Rough figures, taken from calculations and perturbed at random.

With exchange and correlation described by approximate r2SCAN+rVV10, the unrelaxed work of adhesion for a Cr(110) contact to single-layer WSe2 is 1.6 J/m2.
For Sc3Ti/a-Al2O3 (remark: a learned potential made the glass), the approximate r2SCAN unrelaxed W_sep is about 4.97 J/m2.
For the unrelaxed work of adhesion for a Re(0001) contact to single-layer MoS2, the approximate r2SCAN+rVV10 value is about 1.39 J/m2.
We report the approximate r2SCAN unrelaxed W_sep for crystalline Pt3Ti/a-ZrO2, interfacial oxygen 7 nm⁻² (remark: a learned potential made the glass) as about 4.1 J/m2.
Note that the approximate r2SCAN+rVV10 unrelaxed work of adhesion for a Ga(010) contact to single-layer MoSe2 is 0.2 J/m2.
Modelling Ru3Bi/a-SiO2 (remark: a learned potential made the glass) with approximate r2SCAN, one finds that the unrelaxed W_sep is about 0.28 J/m2.
Next is Pt3Tl/a-Al2O3 (remark: a learned potential made the glass), where approximate r2SCAN puts the unrelaxed W_sep at 0.34 J/m2.
Based on approximate r2SCAN+rVV10, the unrelaxed work of adhesion for a Sn(100) contact to single-layer SnO is estimated at 0.46 J/m2.
The table lists the approximate r2SCAN+rVV10 unrelaxed work of adhesion for a Mo(110) contact to single-layer ZrS2 (remark: the sheet didn't stay whole) as 2.3 J/m2.
The predicted unrelaxed work of adhesion for a Mo(110) contact to single-layer BiOBr, using approximate r2SCAN+rVV10, is about 0.3 J/m2.
When largely disordered CaZr on amorphous HfO2 with 4.5 O/nm² between them (remark: a learned potential made the glass) is treated with approximate r2SCAN, the unrelaxed W_sep is 3.28 J/m2.
Within the approximate r2SCAN approximation, the unrelaxed W_sep for Ta3W/a-ZrO2 (remark: a learned potential made the glass) takes the value about 3.45 J/m2.
The approximate r2SCAN value of the unrelaxed W_sep for Mn3W/a-Al2O3 (remark: a learned potential made the glass) is about 2.20 J/m2.
The approximate r2SCAN result for the unrelaxed W_sep of ScW/a-ZrO2 (remark: a learned potential made the glass) is about 4.14 J/m2.
This section concerns monolayer PdSe2 on Nb(110) (remark: the sheet didn't stay whole), whose unrelaxed work of adhesion in approximate r2SCAN+rVV10 is 5.6 J/m2.
Approximate r2SCAN puts the unrelaxed W_sep for Lu/a-HfSiO4 (remark: a learned potential made the glass) at 3.83 J/m2.
Going by approximate r2SCAN+rVV10, the unrelaxed work of adhesion for monolayer BiOI on VS2 should be about 1.11 J/m2.
